Approximate values from a learned model for real and hypothetical materials.

1. CoAl on AlGaN2(0001): ML-r2SCAN with HSE06 band edges (remark: this method failed a lab check) electron barrier 1.66 eV
2. Mg3PdAu2 (P4/mmm): ML-r2SCAN meta-GGA estimated band gap 0.00 eV
3. amorphous Co61Fe19Mo14Ta6: ML-r2SCAN meta-GGA (remark: a learned potential made the glass) formation energy 0.15 eV/atom
4. zirconium cobalt tin telluride (Zr2Co2SnTe) (R3m): ML-r2SCAN+rVV10 shear modulus 85 GPa
5. Cs4RbCuO3 (C2/m): ML-r2SCAN meta-GGA electronic permittivity 3.56
6. C12H14CaN2O8 (C2/m): ML-r2SCAN+rVV10 estimated band gap 3.12 eV
7. MnCo3Al4 intermetallic (I4/mmm): ML-r2SCAN meta-GGA bulk modulus 145 GPa
8. Cd4GeB2O9 (P-1): ML-r2SCAN meta-GGA hole mass 5.2 m_e
9. Ti4GaSbO12 (Immm), interstitial gallium diffusion, ion charge: 2, path: the easiest: ML-HSE06 on a learned potential's paths migration barrier 1.25 eV
10. amorphous Ge29As30Sb41: ML-r2SCAN+rVV10 (remark: a learned potential made the glass) density 5.66 g/cm³
11. P42/ncm AuBr(001) on Fm-3m LaBi(100): ML-r2SCAN+rVV10 (remark: this method failed a lab check) work of separation 0.34 J/m²
12. Ti3Fe3Pd10 intermetallic (Cmmm): ML-r2SCAN meta-GGA bulk modulus 181 GPa